Estimates, from a fitted model

# ML-estimated fusion temperature [K]
SmMn13 (Fm-3c): 1531
Rb3PrBr6: 975
Ca4Pt (I41/amd, no. 141): 1186
TeCl2 (tellurium dichloride) (Pnma, no. 62): 482
Cu2SBr6: 508
Hf25Ag21: 1661
GdLiS2: 1754
Sm2TaF11: 1024
Ba2EuI7: 934
CeO3 (Pm-3m, no. 221): 1844
HfBr4 (I41/amd): 702
RbIBrCl: 507
Cs3EuCl6 (Fm-3m): 985
Sc57Cu13: 1290
Zr2Mn3Al4: 1633
Be2LaN4Ta (Pmn21, no. 31): 2168
Gd2.97Tb0.03Ga5O12: 2032
CuRh: 1501
K10IrO7: 1037
SrAl (Cmcm): 1119
MnB2O4: 1585
TlBr3 (thallium(III) bromide): 427
TaVPd: 1896
InBiCl6: 601
K6Al3Ag3H2Br20: 519
Ge12YbPt4: 1124
Ti13Ge4C9: 2529
CuZn13: 759
Cs3PrBr6 (Fm-3m, no. 225): 1047
PTe: 704
Ca3GeN4Zn: 1728
Zn13Cu2SnSe7S9: 1398